Estimated by a model fitted to DFT

bixbyite In$_{2}$O$_{3}$ (space group Ia-3, no. 206), Va$_{\mathrm{O}}$–Fe$_{\mathrm{i}}$ by ML-estimated DFT-HSE06 (remark: shallow levels aren't counted) => charge-state transition level (4+/5+) referenced to the VBM 0.24 eV
theta-Al2O3 (space group C2/m), In on Al's site next to Sr on Al's site by surrogate DFT-HSE06 (remark: shallow levels aren't counted) => charge-state transition level (0/1+) referenced to the VBM 0.71 eV
baddeleyite-type HfO$_{2}$, B$_{\mathrm{Hf}}$–In$_{\mathrm{Hf}}$ by ML-DFT-HSE06 (remark: shallow levels aren't counted) => charge-state transition level (4−/3−) referenced to the VBM 5.61 eV
ordered Hf$_{0.5}$Zr$_{0.5}$O$_{2}$ (space group Pc, no. 7), Te$_{\mathrm{O}}$–H$_{\mathrm{i}}$, long-range-ordered alloy by ML-DFT-HSE06 (remark: shallow levels aren't counted) => charge-state transition level (1+/3+) referenced to the VBM 1.86 eV
2H-WSe2 (space group P63/mmc), Cl on Se's site next to Si on W's site by ML-predicted DFT-HSE06 (remark: shallow levels aren't counted) => charge-state transition level (1−/0) referenced to the VBM 0.25 eV
A-type La$_{2}$O$_{3}$, Hf$_{\mathrm{La}}$–Se$_{\mathrm{O}}$ by surrogate DFT-HSE06 (remark: shallow levels aren't counted) => charge-state transition level (1−/1+) referenced to the VBM 4.78 eV
cubic diamond (C), Va$_{\mathrm{C}}$–Na$_{\mathrm{i}}$ by ML-estimated DFT-HSE06 (remark: shallow levels aren't counted) => charge-state transition level (1−/0) referenced to the VBM 2.44 eV
wurtzite GaN, Be$_{\mathrm{Ga}}$–N$_{\mathrm{i}}$ by surrogate DFT-HSE06 (remark: shallow levels aren't counted) => charge-state transition level (1+/2+) referenced to the VBM 0.87 eV